Estimated by a model fitted to DFT

Within ML-estimated r2SCAN+rVV10, Zr₃AlN(010) [Cmcm] deposited on LaNi₂(111) [Fd-3m] is found to have a work of separation of 3 J/m².
Ce(001) on top of Zr-terminated orthorhombic perovskite-type CaZrO₃(010) was studied in ML-estimated r2SCAN+rVV10 (remark: this method failed a lab check: a work of adhesion's change between two substrates), where its work of separation equals 1.73 J/m².